# A fitted model's guesses

Cd0.75Zn0.25Se/ZnS0.75Se0.25 heterostructure on a (110) In0.875Ga0.125As substrate; ML-HSE06 + SOC; estimated first layer's gap 1.51 eV
PdNi6CoBe5Hf4 (I4/mmm); ML-r2SCAN; lowest plasmon 16.8 eV
C11H8AuCl2N (Cc); ML-r²SCAN+rVV10; electron mass (along c) 3.0 m_e
Zn2Ba (P63/mmc); ML-r2SCAN; widest phonon gap 1 cm-1